compound & space group & case & theory & remark & result \\
\hline
film of MoC (10$\bar{1}$0) on FeAs$_2$ (010) & - & - & ML-r²SCAN+rVV10 with HSE06 band edges & this method failed a lab check & Φ$_{Bn}$ 0.25 eV \\
Rh2ZrS5 & C2/m & - & ML-r²SCAN+rVV10 & - & electron effective mass 0.78 mₑ \\
P in hcp Co at 500 K & - & - & ML-r2SCAN & - & grain boundary segregation free energy -0.82 eV \\
Al9Zn4GaAu3 & Pmmn & (010) surface & ML-r2SCAN & - & workfunction 4.44 eV \\
YCu$_2$ on ZnS (110) & - & - & ML-r2SCAN & - & interface energy per unit area -1.36 J/m2 \\
KYCu2O4 & P4/n & - & ML-r2SCAN & - & electron effective mass 1.30 mₑ \\
C22H32N2O5 & P1 & H and N on each other's sites, charge: 0 & ML-r2SCAN & - & E$_f$ (close antisite pair) 0.93 eV \\
Mg$_4$NiO$_5$ & C2/c & - & ML-r²SCAN and HSE06 & - & static dielectric constant κ 9.9 \\
Tb$_3$Mn$_3$Ga$_2$Si & P$\bar{6}$2m & - & ML-r2SCAN & - & incompressibility 77 GPa \\
As$_2$CoHf$_2$Si (101) & Cmcm & - & ML-r2SCAN & - & workfunction 4.31 eV \\
B$_3$Co$_4$Ni$_3$ & P6$_3$mc & neutral Co vacancy defect, Co-rich & ML-r2SCAN & - & defect formation energy 1.31 eV \\
Ba4FeCo3O12 & Cc & - & ML-r²SCAN+U & - & m$_h$* 6.7 mₑ \\
SrSiH4 & Cmc21 & - & ML-r2SCAN & - & m$_h$* 0.65 mₑ \\
KMg$_2$S$_4$Sc (10$\bar{1}$2) & P$\bar{3}$m1 & - & ML-r²SCAN+rVV10 & - & E$_{surf}$ 0.66 J/m2 \\
Ca2NiGa2 & Ibam & - & ML-r2SCAN & - & plasma frequency ω$_p$ 3.20 eV \\
Sb$_{0.76}$Se$_{0.16}$S$_{0.08}$ glass & - & - & ML-r²SCAN+rVV10 & a learned potential made the glass & Young's modulus (Y) 28.0 GPa \\
Pm-3m MgAg(100) on C2/c Pd5B2(100) & - & - & ML-r²SCAN+rVV10 & this method failed a lab check & interfacial work of separation 2.84 J/m2 \\
Si$_{0.68}$Sc$_{0.24}$Sr$_{0.08}$O$_{1.8}$ glass & - & - & ML-HSE06 & a learned potential made the glass & predicted band gap E$_g$ including band-tail states 5.67 eV \\
Sc2GaSi & Amm2 & - & ML-r²SCAN+rVV10 & - & heat of formation -0.80 eV/atom \\
Li6Ba2MgO6 & R-3 & (11-23) surface & ML-r2SCAN & - & E$_{vac}$ − E$_{VBM}$ 3.42 eV \\
B$_2$Ni$_5$Zn$_2$ (131) & Cmce & - & ML-r2SCAN & - & workfunction 4.83 eV \\
Ga$_{0.06}$Sb$_{0.07}$Te$_{0.15}$Se$_{0.72}$ glass & - & - & ML-r²SCAN+D3 & a learned potential made the glass & predicted band gap excluding tail states 1.11 eV \\
BaCu$_2$O$_2$ & I4$_1$/amd & interstitial H & ML-HSE06 & further charges may be stable & E(+/0) - E$_{VBM}$ 1.78 eV \\
amorphous SiO$_2$/HfO$_2$ with a mixed-oxide dipole layer (50% Lu, 50% Th) & - & - & ML-r2SCAN & a learned potential made the glass; this method failed a lab check; the HfO2 is largely crystalline & ΔVt -0.285 V \\
CeSbTe$_3$ (11$\bar{2}$0) & R3m & - & an ML model of the study of adsorption in HSE06+D4 (starting from r²SCAN+rVV10's structures) & - & E$_{ads}$(H) from HSE06+D4 0.09 eV \\
B$_7$Ca$_{19}$In$_8$ & Fm$\bar{3}$m & Ca/In site exchange, charge: 0 & ML-r2SCAN & - & E$_f$ (close antisite pair) 1.71 eV \\
Y5Si6 & Cmmm & - & ML-r2SCAN & - & predicted E$_{gap}$ 0.00 eV \\
ScNi on 4H-SiC (000$\bar{1}$) & - & - & ML-r²SCAN with HSE06 band edges & this method failed a lab check & Φ$_{Bn}$ 1.35 eV \\
Ir$_3$Ta$_9$W$_2$ & Cmcm & - & ML-r²SCAN, quasi-harmonic to first order & - & α$_V$/3 at 300 K (r2SCAN) 5.5 10⁻⁶/K \\
AgBiLa$_2$S$_5$ & Pnma & - & ML-r2SCAN & without LO-TO splitting & maximum zone-center phonon frequency (no LO-TO splitting) 310 cm⁻¹ \\
amorphous SiO2/HfO2 with an oxide layer of 50% Be and 50% U & - & - & ML-r2SCAN & a learned potential made the glass; this method failed a lab check; the HfO2 is largely crystalline & ΔVt -0.057 V \\
O$_{12}$Sc$_2$Se$_3$ & P2$_1$/c & - & ML-r2SCAN & - & electron effective mass 2.34 mₑ \\